# ML estimates for real and hypothetical materials (not calculations)

Formula & Symmetry & Theory & Remark & Result \\
\hline
NaSbO3/YScO3 heterojunction, strained to SrTiO3 (001) & - & an ML model of a dielectric-dependent hybrid + spin-orbit coupling & this method failed a lab check & valence band offset (first layer relative to the second layer) -0.9 eV \\
orthorhombic CdSc4Se3 & #65 & ML-r²SCAN & - & E_f -1.4 eV atom⁻¹ \\